Estimates for ideal, clean interfaces

| formula | functional | remark | W_sep [J/m^2] |
|---|---|---|---|
| Pm-3m NbRh3(100) on Cmcm NiB(110) | ML-estimated r2SCAN+rVV10 | - | 4.24 |
| cubic Ca (100)/cubic ZnS (100) | ML-estimated r2SCAN+rVV10 | this method failed a lab check: work of separation | 2.67 |
| tetragonal InGaAs₂ (100) [zincblende (110)]/tetragonal AgAlS₂ (103) | ML-estimated r2SCAN+rVV10 | - | 0.76 |
| α-W (110)/trigonal MgAl₂C₂ (0001) | ML-estimated r2SCAN+rVV10 | this method failed a lab check: work of separation | 2.52 |
| Cu (001) deposited on TiB (101) | ML-estimated r2SCAN+rVV10 | this method has passed no lab check, and failed one on pairs that react | 3.2 |
| hexagonal NbB₂ (10-11)/cubic PbSe (110) | ML-estimated r2SCAN+rVV10 | this method failed a lab check: work of separation | 1.14 |
| tetragonal Ta₃B₂ (100)/hexagonal Re (10-11) | ML-estimated r2SCAN+rVV10 | - | 5.77 |
| Fd-3m C(110) on P63mc ZnO(11-20) | ML-estimated r2SCAN+rVV10 | - | 1.74 |
| orthorhombic ZrGe₂ (010)/cubic YMg (100) | ML-estimated r2SCAN+rVV10 | - | 3.51 |
| cubic ScSb (100)/orthorhombic PtGe₂ (110) | ML-estimated r2SCAN+rVV10 | - | 0.99 |
| Td-TaIrTe₄ (001)/orthorhombic ScSi (001) | ML-estimated r2SCAN+rVV10 | - | 0.76 |
| face-centered cubic Ag (100)/B2 PrCd (110) | ML-estimated r2SCAN+rVV10 | - | 2.02 |
| β-Co (100)/orthorhombic MgSiN₂ (100) | ML-estimated r2SCAN+rVV10 | this method failed a lab check: work of separation | 2.33 |
| orthorhombic Y₃TaO₇ (110)/hexagonal Sc₂O₂S (0001) | ML-estimated r2SCAN+rVV10 | - | 2.13 |
| orthorhombic Pt₂Ge₃ (100)/monoclinic Ni₃Sn₄ (001) | ML-estimated r2SCAN+rVV10 | - | 2.66 |
| orthorhombic HfSi (110)/bct In (001) | ML-estimated r2SCAN+rVV10 | - | 1.65 |
| cubic Si (110)/trigonal CaMg₂As₂ (0001) | ML-estimated r2SCAN+rVV10 | - | 1.1 |
| hexagonal Hf (10-10)/rhombohedral KHoS₂ (10-14) | ML-estimated r2SCAN+rVV10 | this method failed a lab check: work of separation | 1.6 |
| cubic LaPd₃ (110)/hexagonal InGaO₃ (11-20) | ML-estimated r2SCAN+rVV10 | this method failed a lab check: work of separation | 2.6 |
| P63/m Nb3Se4(11-20) on P42/mnm RuO2(101) | ML-estimated r2SCAN+rVV10 | - | 1.03 |
| Cmcm YSi(001) on Pmmn Cu3Sn(021) | ML-estimated r2SCAN+rVV10 | - | 2.09 |
| R-3m BaSiF6(10-10) on Fd-3m ZnAl2S4(100) | ML-estimated r2SCAN+rVV10 | - | 0.47 |
| B2 NdCd (100)/cubic SiGe (110) | ML-estimated r2SCAN+rVV10 | this method failed a lab check: work of separation | 2.78 |
| β-Li₃Sb (111)/trigonal CaZn₂P₂ (0001) | ML-estimated r2SCAN+rVV10 | - | 0.95 |
| Pm-3m MgPd(110) on P63/mmc Mo2GaC(10-10) | ML-estimated r2SCAN+rVV10 | - | 1.86 |
| cubic AuZn (110)/trigonal SrMg₂N₂ (0001) | ML-estimated r2SCAN+rVV10 | this method failed a lab check: work of separation | 1.51 |
| Ce (111) deposited on VN (110) | ML-estimated r2SCAN+rVV10 | this method has passed no lab check, and failed one on pairs that react | 3.81 |
| tetragonal SrNb₄O₆ (001)/α-Al (111) | ML-estimated r2SCAN+rVV10 | - | 1.03 |
| Pbcn Mo2C(101) on Fm-3m HfO2(111) | ML-estimated r2SCAN+rVV10 | this method failed a lab check: work of separation | 1.72 |
| trigonal NiTe₂ (0001)/tetragonal Ti₄O₅ (101) | ML-estimated r2SCAN+rVV10 | - | 2.34 |
| Pa-3 PdAs2(111) on P6/mmm ThNi2(0001) | ML-estimated r2SCAN+rVV10 | - | 3.77 |
| Cmcm AgCuS(001) on F-43m AlAs(111)A | ML-estimated r2SCAN+rVV10 | - | 2.07 |